CaBr2·2H2O (C2/m, No. 12), Br_i defect, in the growth that favours it most by ML-r²SCAN with HSE06 band edges (remark: further charges may be stable) → defect formation energy E^f for a mid-gap Fermi level 1.45 eV
Be3Os3Se10Zn (P6_3/mmc, No. 194), Ta_Os defect by an ML model of the study of a defect (r²SCAN+rVV10, against HSE06's band edges) (remark: further charges may be stable) → defect formation energy for a midgap Fermi level, minimized over the allowed atomic chemical potentials 0.58 eV
Sn3WO6 (C2/c), interstitial Al by an ML model of the study of a defect (r²SCAN+rVV10, against HSE06's band edges) (remark: further charges may be stable) → defect formation energy for a midgap Fermi level, minimized over the allowed atomic chemical potentials 2.08 eV
C8H7ClO2S (P21/c), interstitial O, in the growth that favours it most by ML-r²SCAN with HSE06 band edges (remark: further charges may be stable) → defect formation energy E^f for a mid-gap Fermi level 1.58 eV
HgTe2 (Pa-3, No. 205), Br_Te defect, in the growth that favours it most by ML-r²SCAN+rVV10 with HSE06 band edges (remark: further charges may be stable) → defect formation energy E^f for a mid-gap Fermi level 0.64 eV
CrN4Zn3 (P-43m, No. 215), P_Cr defect, in the growth that favours it most by ML-r²SCAN with HSE06 band edges (remark: further charges may be stable) → defect formation energy E^f for a mid-gap Fermi level 1.14 eV
CaGeO3 (P-1, No. 2), H_i defect, in the growth that favours it most by ML-r²SCAN with HSE06 band edges (remark: further charges may be stable) → defect formation energy E^f for a mid-gap Fermi level 0.30 eV
Sc2Se3 (Fddd, No. 70), P_Se defect, in the growth that favours it most by ML-r²SCAN with HSE06 band edges (remark: further charges may be stable) → defect formation energy E^f for a mid-gap Fermi level 1.08 eV
Ge3Ir2S3 (R-3, No. 148), Sc_S defect, in the growth that favours it most by ML-r²SCAN with HSE06 band edges (remark: further charges may be stable) → defect formation energy E^f for a mid-gap Fermi level 2.81 eV
KCuS (Pnma), Cl on S's site, in the growth that favours it most by ML-r²SCAN+rVV10 with HSE06 band edges (remark: further charges may be stable) → defect formation energy E^f for a mid-gap Fermi level 2.46 eV
MgO5Zr2 (Cmcm, No. 63), W_Zr defect, in the growth that favours it most by ML-r²SCAN with HSE06 band edges (remark: further charges may be stable) → defect formation energy E^f for a mid-gap Fermi level -0.18 eV
Cs2SSe2 (Pmn2_1, No. 31), Vac_Se defect, in the growth that favours it most by ML-r²SCAN+rVV10 with HSE06 band edges (remark: further charges may be stable) → defect formation energy E^f for a mid-gap Fermi level 0.39 eV
ordered GeSe0.5S0.5 (Pmc2_1, No. 26), Sb_Ge defect, in the growth that favours it most by ML-r²SCAN+rVV10 with HSE06 band edges (remark: further charges may be stable) → defect formation energy E^f for a mid-gap Fermi level 0.74 eV
CaFe2O4-type BaLa2O4, B_O defect, in the growth that favours it most by ML-r²SCAN with HSE06 band edges (remark: further charges may be stable) → defect formation energy E^f for a mid-gap Fermi level 1.61 eV
wurtzite-derived Mg2N3P, N_i defect, in the growth that favours it most by ML-r²SCAN with HSE06 band edges (remark: further charges may be stable) → defect formation energy E^f for a mid-gap Fermi level 4.64 eV
RhS10SeY (R3m, No. 160), S_i defect, in the growth that favours it most by ML-r²SCAN+rVV10 with HSE06 band edges (remark: further charges may be stable) → defect formation energy E^f for a mid-gap Fermi level 0.74 eV